Approximate values from a learned model for real and hypothetical materials (not simulated directly)

According to ML-r2SCAN meta-GGA, Hf8C5 (P21) has an electron-phonon resistivity at 300 K of 47 μΩ·cm.